However they are worded, all statements below give machine-learned estimates of the named method's results, not calculations or measurements. Some random noise has been added.

In ML-r2SCAN+rVV10, the separation energy per unit area (after relaxation, impurity kept on the side that minimizes the energy) associated with Sn(100)/Mo2N(101) (anti-anatase type) with 1.25 ML of C between film and substrate (remark: this method has passed no lab check, and failed one on pairs that react) is 0.7 J/m².
ML-r2SCAN+rVV10 | the Cu(111)/Ta-terminated Ta2N(0001) (ε-Fe2N type) interface after the addition of O impurities at 1.1e15 cm⁻² (remark: this method has passed no lab check, and failed one on pairs that react) | relaxed interfacial work of separation | 0.9 J/m²
For the relaxed work of separation (impurity left on the energetically preferred surface) of Cd(0001) on MoSi2(110) (molybdenum disilicide type) with O impurities at 3.8e14 cm⁻² between them (remark: this method has passed no lab check, and failed one on pairs that react), ML-r2SCAN+rVV10 yields 0.8 J/m².
Modelling the interface between Bi(0001) and Al2O3(0001) (corundum structure) containing Cl at 2.29 monolayer coverage (remark: not checked against measurements) with ML-r2SCAN, one finds that the relaxed interfacial work of separation is about 0.6 J/m².
In ML-r2SCAN, the film-substrate work of separation (including relaxation, with the impurity remaining on the surface where it is more stable) associated with the Au(111)/Nb2O5(111) (B-type pentoxide type) junction incorporating Cl at 13.9 atoms per nm² (remark: not checked against measurements) is about 0.13 J/m².
The value we adopt for the ML-r2SCAN+rVV10 relaxed interfacial work of separation of the Au(001)-on-YF3(111) (β-YF3 type) interface carrying 7.6 P atoms per square nanometre (remark: this method failed a lab check: a work of adhesion's change between two substrates) is 0.6 J/m².
